tetragonal GaLiS2 [P-4m2, tetragonal] by ML-r²SCAN → enthalpy of formation -1.17 eV per atom